In place of calculations or measurements, all entries below give a machine-learned model's estimate of what the named method would yield. Some random noise has been added.

Using estimated r2SCAN+rVV10, we find that the interfacial work of separation (both surfaces relaxed, impurity retained by the one that binds it more strongly) for the Mo(110)-on-Nb2O5(111) (B-type pentoxide structure) interface carrying 1.4e15 atoms/cm² of C (remark: this method failed a lab check: a work of adhesion's change between two substrates) is about 0.63 J/m2.
The estimated HSE06 data give the binding energy (cost of moving the two defects far apart, all species neutral) for Fe on a host lattice site paired with an extra Ti atom between lattice sites at nearest-neighbour distance in silicon as 2.3 eV.
When the Ga_Si substitutional defect sitting between the LaB6 film and the Si(001) surface (remark: an idealized interface) is treated with estimated r2SCAN, the solute segregation energy (energy with the dopant at its preferred interface site less that with it in the semiconductor) is -1.1 eV.
The estimated r2SCAN+rVV10 value of the impurity-modified work of separation for the In(101)/polar orthorhombic hafnia-type HfO2(100) junction incorporating 10.5 atoms/nm² of Ti (remark: this method failed a lab check: a work of adhesion's change between two substrates) is 2.2 J/m2.
The estimated r2SCAN interface segregation energy (referenced to the dopant inside the semiconductor, negative if the best interface site attracts it) for an extra vanadium atom between lattice sites located at the SiGe(110)/Mo3Si boundary (remark: an idealized interface) is -2.7 eV.
Applied to Ir(111) on HfO2(111) (baddeleyite structure) with a sheet density of 1.1e15 Zr atoms per cm² trapped beneath the film (remark: this method failed a lab check: a work of adhesion's change between two substrates), estimated r2SCAN+rVV10 gives the relaxed adhesion energy (work per area to split the interface, minimized over which surface keeps the impurity) as about 2.2 J/m².
For reference, the estimated HSE06 defect-pair binding energy for silicon containing substitutional Sc and substitutional Na as nearest neighbours (remark: all defects neutral) is 2.85 eV.
The estimated HSE06 value of the binding energy (neutral pair relative to its separate neutral parts, positive if bound) for O on the Ge sublattice directly beside an interstitial O atom in SiGe, ordered as zinc blende (the real alloy is random) is 2.8 eV.
Estimated defect-defect binding energy for the nearest-neighbour configuration of the Sc-on-Si substitution and interstitial Ni in silicon (remark: all defects neutral) (estimated HSE06): 1.6 eV.
For a system consisting of SiGe (F-43m) with one As atom in place of a host Si atom sitting right next to O at an interstitial site, the estimated HSE06 defect-pair binding energy (all species neutral, positive for attraction) is 0.5 eV.
Estimated interfacial segregation energy (energy at the preferred interface site, taking the semiconductor interior as zero) for a single Fe interstitial at the amorphous Sc2O3/Si3Ge(001) interface (remark: an idealized interface; a learned potential made the glass) (estimated r2SCAN): -0.5 eV.
Estimated HSE06 predicts the binding energy (drop in energy from two distant neutral defects to one neutral pair) for a complex of a single C atom replacing O and substitutional H on the O site at nearest-neighbour separation in rhombohedral LaAlO3 to be about 0.7 eV.
